monoclinic LaSbO<sub>4</sub> (space group P2<sub>1</sub>/c, No. 14), carbon-for-antimony substitution (CSb) by ML-r2SCAN with HSE06 band edges (remark: further charges may be stable) => acceptor level (0/-) above E<sub>v</sub> 1.76 eV
tetragonal Cu<sub>6</sub>Zn<sub>4</sub>Np<sub>5</sub>Ge<sub>10</sub> (space group I4/mmm, No. 139) by ML-r2SCAN => rigidity modulus 57 GPa
1L-PdS<sub>2</sub> in contact with PdTe<sub>2</sub> by ML-r2SCAN+rVV10 with HSE06 band edges (remark: this method failed a lab check) => φ<sub>Bn</sub> 0.73 eV
a-SrTaTiO<sub>x</sub>N<sub>y</sub> (Sr:Ta:Ti = 50:46:4, O:N = 77:23) by ML-r2SCAN (remark: a learned potential made the glass) => formation energy E<sub>f</sub> -2.62 eV/atom
NdMoAsO6 (space group P21/c) by ML-r2SCAN => rigidity modulus 35.8 GPa
HfZrBiAs (space group P-6m2) by ML-r2SCAN => plasma frequency ω<sub>p</sub> 2.23 eV
orthorhombic Ti<sub>3</sub>Mn<sub>3</sub>Sb<sub>2</sub>O<sub>16</sub> (space group Imm2, No. 44) by ML-r2SCAN+U => hole effective mass 4.5 m₀
Mg2ZnS3 (space group Cc), interstitial H, in the growth that favours it most by ML-r2SCAN with HSE06 band edges (remark: further charges may be stable) => formation energy with the Fermi level at midgap 1.93 eV
monoclinic Pd<sub>5</sub>Li<sub>2</sub>P<sub>3</sub> (space group C2/c, No. 15) by ML-r2SCAN => bulk modulus 120 GPa
triclinic Pt<sub>2</sub>RuHgK<sub>4</sub>Br<sub>14</sub> (space group P-1, No. 2), interstitial potassium (K<sub>i</sub>) diffusion, ion charge: 1, path: the easiest by ML-r2SCAN+rVV10 on a learned potential's paths => migration energy 0.48 eV
monoclinic Pt<sub>3</sub>TaMg<sub>2</sub>Sb<sub>3</sub> (space group Cc, No. 9), selenium-for-antimony substitution (SeSb), growth conditions giving the lowest defect formation energy by ML-r2SCAN with HSE06 band edges (remark: further charges may be stable) => formation energy with the Fermi level at midgap 2.18 eV
orthorhombic InK<sub>2</sub>Cl<sub>3</sub> (space group Pmmn, No. 59) by ML-r2SCAN+rVV10 => hole effective mass 1.63 m₀